Machine-learning estimates, not calculations

Compound, Functional, Work of separation W_sep [J/m^2]
film of hexagonal Tl(10-11) on tetragonal In(001), ML-r2SCAN+rVV10, 0.89
film of monoclinic Co2Al9(011) on cubic NdZn(110), ML-r2SCAN+rVV10, 2.37